ML estimates for real and hypothetical materials (not calculations)

| compound | space group | functional | predicted band-gap energy [eV] |
|---|---|---|---|
| tetragonal Ag2ZnI4 | No. 82 | ML-r2SCAN | 2.5 |
| tetragonal Sc5Al4Co4Sn | No. 111 | ML-r2SCAN | 0.0 |
| monoclinic Cs2AcAg3O12 | No. 12 | ML-r2SCAN | 0.1 |
| monoclinic Ca5Zn4InAg8 | No. 12 | ML-r2SCAN | 0.0 |
| GaAl4Sb5 | Cmc21 | ML-r²SCAN+rVV10 | 1.2 |
| Cu2Ag4Te8P3Se4 | I4/mmm | ML-r2SCAN | 0.0 |
| orthorhombic Cr5B4 | No. 47 | ML-OFR2 | 0.0 |
| Pb2As2O7 | C2 | ML-r2SCAN | 3.2 |
| Bi11As5AuO14 | C2/m | ML-r2SCAN | 0.0 |
| monoclinic In2Sn3Br8 | No. 12 | ML-r²SCAN+rVV10 | 2.1 |
| cubic TiVWCo | No. 216 | ML-r2SCAN | 0.0 |
| trigonal GdAlTeO6 | No. 163 | ML-r2SCAN | 4.3 |